# Output of a DFT surrogate (not first-principles results)

With ML-r²SCAN, we obtain for Ta3AgSi in C2 an electrical resistivity at 300 K of 72 uOhm cm.
Calculations on Ni₅Cu₂Zn₂ in No. 2 with ML-r²SCAN yield an electrical resistivity at 300 K of 7.7 uOhm cm.
Calculations on AlSb₂Mo₉ in No. 156 with ML-r²SCAN yield an electrical resistivity at 300 K of 25.5 uOhm cm.
With ML-r²SCAN, we obtain for Mn₃RuSb₄ in No. 164 an electrical resistivity at 300 K of 36.4 uOhm cm.
With ML-r²SCAN, we obtain for V₃GaC in No. 63 an electrical resistivity at 300 K of 73 uOhm cm.
With ML-r²SCAN, we obtain for Ge₂ZrRu₅B₂ in No. 83 an electrical resistivity at 300 K of 44.2 uOhm cm.
With ML-GGA-PBEsol, we obtain for Ir2TiGe in Fm-3m an electrical resistivity at 300 K of 83 uOhm cm.
Calculations on Rh₃PtGa₄ in No. 139 with ML-PBEsol + SOC yield an electrical resistivity at 300 K of 17.1 uOhm cm.